Learned estimates of DFT results (not first-principles results):

When a neutral vacancy on the Ti sublattice in TiBi2O5 in Pnma (Ti-rich growth conditions) is calculated with ML-DFT-r2SCAN, the formation energy is 12.30 eV.
We ran ML-DFT-r2SCAN on non-crystalline 47.1Ta2O5–33.8PbO–19.1WO3 (mol%) (remark: a learned potential made the glass) and found that its dielectric constant κ (static) is 19.0.
When a (11-20)-oriented Rh7Pt5Pd2Bi6La3 surface in P3m1 is calculated with ML-RPBE, the RPBE adsorption energy of NH is 0.15 eV.
When In7TlH16Cl8 in I-4m2 is calculated with ML-G0W0 with spin-orbit coupling, the estimated bandgap energy is 3.26 eV.